# Predictions of a model fitted to DFT for real and hypothetical materials (not first-principles results)

Task: estimate the ML-HSE06 with spin–orbit coupling result for the AlAsP (12.5% P)–Hg₀.₀₆₂₅Zn₀.₁₈₇₅Cd₀.₇₅S heterointerface on Si₀.₁₈₇₅Ge₀.₈₁₂₅(001) (remark: this method failed a lab check).
Answer: electron barrier from the first layer into the second -0.77 eV

Q: What does ML-HSE06 with spin–orbit coupling give for the In₀.₁₂₅Al₀.₆₈₇₅Ga₀.₁₈₇₅N–InAlN (6.25% In) heterointerface on GaN(101̄0) (remark: this method failed a lab check)?
A: The electron barrier from the first layer into the second is 0.51 eV.